Estimated by a model fitted to DFT

Pt2Te3 (0001) on FeNi (001)
functional: estimated r2SCAN+rVV10
work of separation: 1.47 J/m^2

Pm-3m AuZn(110) on I4/mmm MoSi2(101)
functional: estimated r2SCAN+rVV10
work of separation: 2.58 J/m^2

PtCoO2 (0001) on cobalt monogermanide (001)
functional: estimated r2SCAN+rVV10
work of separation: 4.59 J/m^2

bismuth (0001) on zinc selenide (110)
functional: estimated r2SCAN+rVV10
remark: this method failed a lab check: work of separation
work of separation: 0.35 J/m^2

silicon disulfide (100) on InGaO3 (0001)
functional: estimated r2SCAN+rVV10
work of separation: 0.19 J/m^2

TmIn3 (110) on manganese aluminum (201)
functional: estimated r2SCAN+rVV10
work of separation: 2.2 J/m^2

lead fluoride (110) on SrP (10-10)
functional: estimated r2SCAN+rVV10
work of separation: 1.51 J/m^2

scandium monogermanide (111) on copper indium sulfide (103)
functional: estimated r2SCAN+rVV10
remark: this method failed a lab check: work of separation
work of separation: 1.66 J/m^2

I4/mmm TiGa3(001) on P4/nmm ZrSiSe(001)
functional: estimated r2SCAN+rVV10
work of separation: 1.4 J/m^2

silica (100) (P41212) on copper(I) bromide (110)
functional: estimated r2SCAN+rVV10
work of separation: 1.23 J/m^2

I-42d ZnGeP2(110) on Pm-3m CsBr(110)
functional: estimated r2SCAN+rVV10
work of separation: 0.27 J/m^2

Fm-3m PbF2(111) on R-3m KErTe2(11-20)
functional: estimated r2SCAN+rVV10
work of separation: 0.8 J/m^2

zirconium disilicide (001) on RbPrSe2 (0001)
functional: estimated r2SCAN+rVV10
remark: this method failed a lab check: work of separation
work of separation: 0.37 J/m^2

P-3m1 Mg3Sb2(01-11) on Fm-3m Mg2Sn(111)
functional: estimated r2SCAN+rVV10
work of separation: 0.54 J/m^2

AuZn (100) on hexagonal niobium nitride (10-10)
functional: estimated r2SCAN+rVV10
work of separation: 1.92 J/m^2

P42/nmc ZrO2(100) on P-3m1 BaMg2P2(0001)
functional: estimated r2SCAN+rVV10
work of separation: 1.75 J/m^2

R-3m SrNiF6(10-10) on P63mc GaN(0001)A
functional: estimated r2SCAN+rVV10
work of separation: 1.52 J/m^2

dimolybdenum nitride (001) on Y3Ge5 (010)
functional: estimated r2SCAN+rVV10
work of separation: 2.17 J/m^2

Im-3m Ta(110) on Pm-3m ScAl3(100)
functional: estimated r2SCAN+rVV10
work of separation: 3.89 J/m^2

BaZrN2 (001) on titanium dioxide (100) (P42/mnm)
functional: estimated r2SCAN+rVV10
work of separation: 0.74 J/m^2

calcium (111)/tetragonal zirconia-structured hafnium oxide (101) stack
functional: estimated r2SCAN+rVV10
remark: this method failed a lab check: a work of adhesion's change between two substrates
work of separation: 1.06 J/m^2

copper (111)/layered boron nitride-structured boron nitride (0001) stack
functional: estimated r2SCAN+rVV10
remark: this method failed its lab check
work of separation: 0.42 J/m^2

CaMg2Sb2 (0001) on rhombohedral indium monoselenide (0001)
functional: estimated r2SCAN+rVV10
work of separation: 0.32 J/m^2

silicon (111) on Rb2Se3 (110)
functional: estimated r2SCAN+rVV10
work of separation: 0.81 J/m^2

cesium zirconium chloride (110) on scandium aluminate (100)
functional: estimated r2SCAN+rVV10
work of separation: 0.44 J/m^2

I4/m Nb4N5(100) on P63/mmc Ta3AlC2(0001)
functional: estimated r2SCAN+rVV10
work of separation: 3.77 J/m^2

Fm-3m K2Te(110) on P63/mmc Al5C3N(0001)
functional: estimated r2SCAN+rVV10
work of separation: 0.38 J/m^2

Cu3Au (111)/Sn-ended titanium tin carbide (0001) stack
functional: estimated r2SCAN+rVV10
remark: this method has passed no lab check, and failed one on pairs that react
work of separation: 2.38 J/m^2

P-31m Ta2N(11-2-1) on P-6m2 WC(10-10)
functional: estimated r2SCAN+rVV10
work of separation: 5.46 J/m^2

P63/mmc Er(10-10) on I4/mcm W2B(001)
functional: estimated r2SCAN+rVV10
work of separation: 3.97 J/m^2

YRh2 (111) on c-BN (111)A
functional: estimated r2SCAN+rVV10
remark: this method failed a lab check: work of separation
work of separation: 3.45 J/m^2

P-3m1 TiSe2(0001) on P-421m BaS3(100)
functional: estimated r2SCAN+rVV10
remark: this method failed a lab check: work of separation
work of separation: 0.28 J/m^2